Properties predicted by machine learning for known or invented materials (not simulated directly):

* Ni$_{3}$V$_{2}$Pd(PO$_{4}$)$_{6}$ (space group P1): ML-r2SCAN+U elastic constant C$_{13}$ 97 GPa
* Ba$_{7}$Ti(BO$_{3}$)$_{6}$ (space group R$\bar{3}$): ML-HSE06 hybrid DFT electronic polarizability 48.4 Å³ per formula unit
* La$_{3}$Cu$_{2}$Zn$_{2}$P$_{4}$ (space group P$\bar{3}$m1): ML-r2SCAN meta-GGA log-log slope of magnetic moment versus volume 1.97
* Ce1 Cl2 I4 Tl2 (space group No. 12): ML-r2SCAN+rVV10 estimated lowest direct bandgap including spin-orbit interaction 0.73 eV
* AtI$_{3}$ (space group Cmce): ML-HSE06 hybrid DFT estimated E$_{g}$^dir 2.08 eV
* MgTePtSe2 (space group P63mc): ML-r2SCAN+rVV10 and r2SCAN highest polar LO phonon frequency 275 cm^-1
* Al1 Ga2 In1 Mg7 (space group No. 123): ML-r2SCAN meta-GGA unscreened intraband plasma energy 5.94 eV
* Li$_{6}$Zr$_{3}$SiTe$_{11}$ (space group C2/c): ML-r2SCAN+rVV10 shifted to the HSE06 gap coefficient of direct absorption for 589 nm light 20.3 per μm
* Ti$_{3}$HgPb$_{5}$SeO$_{15}$ (space group P1): ML-r2SCAN + spin-orbit coupling CB spin-splitting coefficient α 0.1817 eV Å
* Y3Sc3Ti3N10 (space group P-1): ML-r2SCAN meta-GGA maximum phonon gap 0 cm^-1
* PS$_{5}$F (space group P1): ML-r2SCAN+rVV10 CB1–CB2 separation 0.47 eV
* La$_{4}$MnOS$_{6}$ (space group P6$_{3}$mc): ML-r2SCAN and HSE06 max. longitudinal piezo voltage constant g 61 mV m/N
* MnCo$_{2}$Ga$_{2}$ (space group C2/m): ML-r2SCAN meta-GGA degree of transport spin polarisation 59 %
* CaBaAu$_{2}$Ge$_{2}$ (space group Pmmn): ML-r2SCAN meta-GGA elastic constant C$_{13}$ 41 GPa
* SrZr$_{3}$N$_{3}$S$_{2}$F (space group P$\bar{3}$m1): ML-r2SCAN meta-GGA electron effective mass in the ab plane 0.48 mₑ
* NVO$_{4}$ (space group Cmcm): ML-r2SCAN meta-GGA estimated change in band gap per unit volumetric strain 0.48 eV